# Approximate values from a learned model for real and hypothetical materials

CaZnF<sub>4</sub>(101)/hexagonal MoTe<sub>2</sub>(0001) by ML-r²SCAN+rVV10 (remark: this method failed a lab check) -> work of separation 0.38 J m-2
Li<sub>3</sub>Y<sub>4</sub>PuSi<sub>2</sub>O<sub>14</sub> [C2/m, #12] by ML-HSE06 hybrid DFT -> predicted bandgap 3.12 eV
Pt(001)/CrB-type TaB(101) by ML-r²SCAN+rVV10 (remark: this method failed a lab check) -> work of separation 5.03 J m-2
junction between Cd<sub>0.5</sub>Zn<sub>0.5</sub>Se and In<sub>0.6875</sub>Ga<sub>0.3125</sub>As<sub>0.8125</sub>P<sub>0.1875</sub>, (001) orientation, at the in-plane lattice constant of InP by ML-HSE06 + spin-orbit coupling (remark: this method failed a lab check) -> valence band offset E<sub>v</sub>(Zn<sub>0.5</sub>Cd<sub>0.5</sub>Se) − E<sub>v</sub>(In<sub>0.6875</sub>Ga<sub>0.3125</sub>As<sub>0.8125</sub>P<sub>0.1875</sub>) -0.77 eV
Mn<sub>4</sub>S<sub>3</sub>N [P-6m2, #187] by ML-r2SCAN meta-GGA -> predicted bandgap 0.00 eV
Sc<sub>3</sub>Ir<sub>2</sub>(001) [Fddd, #70] by ML-DFT (PBEsol) -> specific surface energy 1.46 J m-2
junction between CdS and Al<sub>0.125</sub>In<sub>0.875</sub>P, (001) orientation, at the in-plane lattice constant of InP by ML-HSE06 + spin-orbit coupling (remark: this method failed a lab check) -> valence band offset E<sub>v</sub>(CdS) − E<sub>v</sub>(In<sub>0.875</sub>Al<sub>0.125</sub>P) -0.87 eV
Sr<sub>2</sub>PtGa<sub>3</sub> [Pmm2, #25] by ML-r2SCAN meta-GGA -> formation enthalpy -0.71 eV/atom
amorphous In61Zn34Ga5 oxide by ML-r²SCAN+rVV10 (remark: a learned potential made the glass) -> mass density 6.47 g/cm³
Ga<sub>4</sub>SbP<sub>3</sub> [P-43m, #215] by ML-r²SCAN+rVV10 -> directionally averaged lattice thermal conductivity κ<sub>l</sub> at 300 K for a monoisotopic composition (Peierls–Boltzmann equation, r2SCAN) 40 W/mK
K(110)/cubic perovskite-type KTaO<sub>3</sub>(110) by ML-r²SCAN+rVV10 with HSE06 band edges -> Schottky barrier to the conduction band -0.72 eV
La [P63/mmc], dilute Sn solute by ML-r2SCAN meta-GGA -> solution enthalpy referenced to the pure solute element -1.78 eV
Ag3AsSe4 [Pmn21], Ag vacancy by ML-r²SCAN+rVV10 with HSE06 band edges (remark: further charges may be stable) -> trap level E<sub>t</sub> − E<sub>v</sub> (0/−) 0.06 eV
ThLi<sub>2</sub>P<sub>2</sub> [P-3m1, #164] by ML-r2SCAN meta-GGA -> hole effective mass 0.77 m_0
amorphous Ti<sub>0.41</sub>Nb<sub>0.32</sub>Ta<sub>0.27</sub>O<sub>2.295</sub> by ML-r²SCAN with HSE06's shift (remark: a learned potential made the glass; this method failed a lab check) -> predicted Tauc gap 4.16 eV
CuP<sub>4</sub>Se<sub>4</sub>I [Cmce, #64] by ML-r²SCAN and r²SCAN+rVV10 -> high-frequency dielectric constant 6.35
amorphous Zr<sub>0.8</sub>Hf<sub>0.2</sub>O<sub>1.71</sub>N<sub>0.19</sub> in contact with 4H-SiC by ML-r²SCAN with hybrid band edges (remark: a learned potential made the glass; this method failed a lab check) -> ΔE<sub>c</sub> (barrier for electrons) 0.13 eV
BeZn<sub>2</sub>Cr<sub>6</sub>S<sub>12</sub> [C2/m, #12] by ML-r²SCAN and HSE06 -> static dielectric constant 10.7
HoYRu2B4 [Amm2] by ML-r2SCAN meta-GGA -> formation enthalpy -0.62 eV/atom
Ce<sub>3</sub>Mg<sub>7</sub>In<sub>4</sub> [Immm, #71] by ML-r2SCAN meta-GGA -> bulk modulus B<sub>0</sub> 46.2 GPa
Cu2GaBSe4 [I-4], V on Cu's site by ML-HSE06 hybrid DFT (remark: further charges may be stable) -> trap level E<sub>t</sub> − E<sub>v</sub> (0/−) 1.79 eV
TiSi<sub>2</sub> on top of ZnO(0001) by ML-r2SCAN meta-GGA -> interfacial energy γ -1.66 J m-2
AgBaZrTaO<sub>6</sub>(100) [Aem2, #39] by ML-r2SCAN meta-GGA -> valence band maximum below the vacuum level 4.87 eV
amorphous Ti<sub>0.65</sub>Ge<sub>0.35</sub>O<sub>2</sub> by ML-r2SCAN meta-GGA (remark: a learned potential made the glass) -> static relative permittivity ε<sub>r</sub> 17.1
monolayer WSSe (Se side down) on ZrSiTe by ML-r²SCAN+rVV10 -> unrelaxed work of separation W<sub>sep</sub> 0.29 J m-2
Rb<sub>2</sub>Ba<sub>2</sub>Ni<sub>3</sub>O<sub>9</sub> [P-6m2, #187] by ML-HSE06 hybrid DFT -> high-frequency dielectric constant 4.29
amorphous S<sub>61</sub>Se<sub>15</sub>Ta<sub>24</sub> by ML-r2SCAN meta-GGA (remark: a learned potential made the glass) -> static relative permittivity ε<sub>r</sub> 13.3
Ti<sub>2</sub>AlN(0001)/CsAgO(100) by ML-r²SCAN+rVV10 (remark: this method failed a lab check) -> work of separation 2.68 J m-2
amorphous Ta<sub>0.36</sub>Si<sub>0.33</sub>Y<sub>0.31</sub>O<sub>x</sub>N<sub>y</sub> (N/(N+O) = 0.4) by ML-r2SCAN meta-GGA (remark: a learned potential made the glass) -> ΔE<sub>f</sub> -2.39 eV/atom
Cu<sub>2</sub>GeSe<sub>3</sub>(010)/ScAuSn(110) by ML-r²SCAN+rVV10 (remark: this method failed a lab check) -> work of separation 1.52 J m-2
Ir<sub>2</sub>(SO<sub>4</sub>)<sub>3</sub> (iridium(III) sulfate) [R-3, #148] by ML-r2SCAN meta-GGA -> predicted bandgap 2.42 eV
K<sub>3</sub>NaSe<sub>2</sub>O<sub>8</sub> [P2<sub>1</sub>2<sub>1</sub>2, #18] by ML-r²SCAN+rVV10 -> G 17.7 GPa